Machine-learning estimates, not calculations

Calculations on the 1NN complex of Cl substituting for C with Cl on the C sublattice in 4H-SiC with estimated HSE06 (remark: shallow levels aren't counted) yield a ε(-1/-2) above the valence band maximum of 3.11 eV.

With estimated HSE06, we obtain for a Lu atom occupying a Hf site paired with Lu replacing a Hf atom in o-HfO2 (space group Pca21) a binding energy (positive if they attract) (Lu_Hf(+1) + Lu_Hf(+1) → Lu_Hf–Lu_Hf(+2)) of 0.69 eV.